Cs2OsP2 in Ibam, #72, neutral cesium monovacancy, under cesium-rich conditions by ML-r2SCAN meta-GGA => defect formation energy 1.39 eV
Sm5S6Se2 in C2/m, #12 by ML-r2SCAN meta-GGA => incompressibility 61 GPa
RaSnF6 in R-3m, #166 by ML-r2SCAN meta-GGA => mh* 3.9 m_0
SrCuGa in Pnma, #62 by ML-r2SCAN meta-GGA => plasma frequency 3.20 eV
hexagonal BN(0001)/tetragonal InPS4(100) interface, fit 2 by ML-r²SCAN+rVV10 with HSE06 band edges => ΔEv (BN relative to InPS4) 0.79 eV
NaAlCr2O8 in C2/m, #12 by ML-r2SCAN meta-GGA => estimated band-gap energy 2.47 eV
junction between HgO and GaAs, (001) orientation, at the in-plane lattice constant of GaAs by ML-HSE06 with spin–orbit coupling (remark: this method failed a lab check) => ΔEv (HgO relative to GaAs) -0.39 eV
LaFe5Sn3 in Cmcm, #63 by ML-r2SCAN meta-GGA => estimated band-gap energy 0.00 eV
LaScO3/NaSbO3 on Ba0.5Sr0.5TiO3(001) by an ML model of a dielectric-dependent hybrid with spin–orbit coupling (remark: this method failed a lab check) => ΔEc (NaSbO3 relative to LaScO3) -3.87 eV
crystalline Ag3Zr/amorphous Al2O3 gate stack by ML-r2SCAN meta-GGA (remark: a learned potential made the glass) => unrelaxed work of adhesion 1.99 J/m^2
amorphous SiO2/HfO2 with an oxide layer of 50% Gd and 50% Y by ML-r2SCAN meta-GGA (remark: a learned potential made the glass; this method failed a lab check; the HfO2 is largely crystalline) => ΔVT -0.425 V
Sr3In2P4 in Pnnm, #58, phosphorus monovacancy by ML-DD-RSH-CAM (remark: further charges may be stable) => ε(0/-) − Ev 1.16 eV
Nb3Ga2/InAlP2(001) Schottky contact by ML-r²SCAN with HSE06 band edges (remark: this method failed a lab check) => electron Schottky barrier 1.01 eV
PrNHCl in P63mc, #186, (10-10) facet by ML-r²SCAN+D4 (remark: 4f levels left out) => VBM depth below vacuum 5.31 eV
Mg3Ag2Zn in Cmmm, #65 by ML-r2SCAN meta-GGA => incompressibility 66 GPa
SnPO3F in bilayer form by ML-r²SCAN+rVV10 (remark: this method failed a lab check) => separation energy per unit area 0.312 J/m^2
Mn2FeAl4Si2 in I4/mmm, #139 by ML-r2SCAN meta-GGA => incompressibility 166 GPa
CS2 in I-42d, #122, (001) facet by ML-r²SCAN+rVV10 => VBM depth below vacuum 5.89 eV
NiThN2 in I4/mcm, #140 by ML-r2SCAN meta-GGA => shear elastic modulus 93 GPa
melt-quenched amorphous In0.63La0.19Ge0.18O1.59 by ML-r²SCAN+rVV10 (remark: a learned potential made the glass) => per-atom formation energy -2.15 eV atom⁻¹
SrMgZnN2 in P3, #143, (01-11) facet by ML-r2SCAN meta-GGA => VBM depth below vacuum 2.98 eV
Cu6As4S9 in P1, F on S's site by ML-HSE06 hybrid DFT (remark: further charges may be stable) => ε(0/-) − Ev 0.36 eV
YAu2In3 in C2/m, #12 by ML-r2SCAN meta-GGA => plasma frequency 3.94 eV
Sc12Sb7Se5S2 in P4mm by ML-GGA-PBEsol => electron-phonon resistivity at 300 K 30.1 uOhm cm
junction between SrHfO3 and LaInO3, (001) orientation, at the in-plane lattice constant of PrScO3 by an ML model of a dielectric-dependent hybrid with spin–orbit coupling (remark: this method failed a lab check) => ΔEv (SrHfO3 relative to LaInO3) -0.70 eV
Fe2GaAl in I4/mmm by ML-r2SCAN meta-GGA => plasma frequency 3.80 eV
tetragonal BaMoO4(001) contacted by hexagonal Ru(10-10), fit 2 by ML-r²SCAN+rVV10 with HSE06 band edges (remark: this method failed a lab check) => electron Schottky barrier 1.17 eV
cubic KCl(100) contacted by C15 LuIr2(111) by ML-r²SCAN+rVV10 with HSE06 band edges (remark: this method failed a lab check) => electron Schottky barrier 1.46 eV
tetragonal ZnSnP2(110) contacted by cubic FeCo(110) by ML-r²SCAN+rVV10 with HSE06 band edges (remark: this method failed a lab check) => electron Schottky barrier 0.66 eV
ZrV(PO4)3 in R3c, #161, (11-20) facet by an ML model of the study of adsorption in HSE06+D4 (starting from r²SCAN's structures) => energy of adsorption of COOH from the D4-corrected HSE06 hybrid functional -0.97 eV
melt-quenched amorphous Ge0.13As0.4Te0.38Se0.09 by ML-r²SCAN with HSE06's shift (remark: a learned potential made the glass; this method failed a lab check) => estimated optical band gap Eg from the Tauc plot 0.78 eV
Pb2YMoO6 in C2/m, #12 by ML-HSE06 hybrid DFT => ion-clamped dielectric constant 5.90